Estimates for ideal, clean interfaces

formula & functional & remark & work of separation W$_{sep}$ [J/m2] \\
\hline
Pm-3m TiTc(110) on Fm-3m TiN(100) & ML-predicted r²SCAN+rVV10 & - & 2.79 \\
YSe (100)/hexagonal Co (0001) interface & ML-predicted r²SCAN+rVV10 & - & 2.16 \\
Nb$_{3}$Sn (111)/Be (10$\bar{1}$0) interface & ML-predicted r²SCAN+rVV10 & - & 3.78 \\
P42/mnm Ti2N(210) on I-42d CuInTe2(103) & ML-predicted r²SCAN+rVV10 & this method failed a lab check: work of separation & 2.45 \\
ZrGe$_{2}$ (001)/Zr$_{5}$Te$_{4}$ (110) interface & ML-predicted r²SCAN+rVV10 & - & 1.72 \\
Pt (100)/Ag$_{2}$SeO$_{4}$ (111) interface & ML-predicted r²SCAN+rVV10 & this method failed a lab check: work of separation & 1.31 \\
C2/m NbAs2(20-1) on P63/mmc Sc2O2S(0001) & ML-predicted r²SCAN+rVV10 & this method failed a lab check: work of separation & 0.62 \\
B-terminated MoB$_{2}$ (0001) (rhombohedral MoB$_{2}$ structure)/Sb (0001) interface & ML-predicted r²SCAN+rVV10 & this method has passed no lab check, and failed one on pairs that react & 0.82 \\
body-centered cubic W (110)/ErMg (110) interface & ML-predicted r²SCAN+rVV10 & - & 3.39 \\
Sc$_{5}$Si$_{3}$ (0001)/GaAs (111)B interface & ML-predicted r²SCAN+rVV10 & this method failed a lab check: work of separation & 2.49 \\
Fm-3m ScSb(100) on I41/a BaMoO4(101) & ML-predicted r²SCAN+rVV10 & this method failed a lab check: work of separation & 0.52 \\
MgB$_{2}$ (10$\bar{1}$0)/MgTe$_{2}$O$_{5}$ (010) interface & ML-predicted r²SCAN+rVV10 & this method failed a lab check: work of separation & 1.58 \\
RbYS$_{2}$ (10$\bar{1}$4)/Ag$_{2}$O$_{3}$ (110) interface & ML-predicted r²SCAN+rVV10 & - & 1.98 \\
film of tetragonal ZrS(001) on rhombohedral BaSnF₆(011̄2) & ML-predicted r²SCAN+rVV10 & this method failed a lab check: work of separation & 0.81 \\
V$_{6}$C$_{5}$ (0001)/ZrRu (111) interface & ML-predicted r²SCAN+rVV10 & - & 4.45 \\
P-6m2 TaN(10-11) on Pnma GdScO3(100) & ML-predicted r²SCAN+rVV10 & this method failed a lab check: work of separation & 2.67 \\